Y<sub>2</sub>Pd<sub>3</sub>Sb<sub>4</sub> (I4/mmm)
functional: ML-r²SCAN
shear modulus: 28 GPa